Estimates for ideal, clean interfaces

ML-r²SCAN+rVV10 run on film of monoclinic MoTe₂(001) on TiSe₂(0001) finished: work of separation = 0.35 J/m²
ML-r²SCAN+rVV10 run on film of Cu₃NbSe₄(100) on SrO₂(001) finished: work of separation = 0.57 J/m²
ML-r²SCAN+rVV10 run on film of TiB(101) on PrBr₃(10-10) (remark: this method failed a lab check: work of separation) finished: work of separation = 1.2 J/m²
ML-r²SCAN+rVV10 run on Fm-3m Th(110) on P42/nmc HfO2(100) (remark: this method failed a lab check: work of separation) finished: work of separation = 2.41 J/m²
ML-r²SCAN+rVV10 run on film of Al(100) on NdBO₃(101) (remark: this method failed a lab check: work of separation) finished: work of separation = 0.74 J/m²
ML-r²SCAN+rVV10 run on film of zinc-blende BN(110) on cubic CuI(110) finished: work of separation = 0.36 J/m²
ML-r²SCAN+rVV10 run on P63mc ZnS(0001)A on P63/m Si3N4(0001) finished: work of separation = 1.27 J/m²
ML-r²SCAN+rVV10 run on film of AuSn(10-10) on Cu(110) finished: work of separation = 2.24 J/m²
ML-r²SCAN+rVV10 run on film of TiSi₂(010) [Cmcm] on MgSb₂O₆(001) (remark: this method failed a lab check: work of separation) finished: work of separation = 3.95 J/m²
ML-r²SCAN+rVV10 run on film of Mo₃Ga(100) on cubic TaN(100) finished: work of separation = 3.35 J/m²
ML-r²SCAN+rVV10 run on film of ScSb(100) on AlNbO₄(001) (remark: this method failed a lab check: work of separation) finished: work of separation = 0.52 J/m²
ML-r²SCAN+rVV10 run on film of K(111) on TiRu(111) finished: work of separation = 1.32 J/m²